# Neural-network predictions for possibly hypothetical materials (not calculations)

## Cd3Mg9S4O8 [P212121]
ML-r2SCANh results
ε(0): 9.5

## melt-quenched amorphous tungsten-iron-zirconium (54 at.% W, 38 at.% Fe and 8 at.% Zr)
ML-r2SCAN meta-GGA results
remark: a learned potential made the glass
per-atom formation energy: 0.34 eV per atom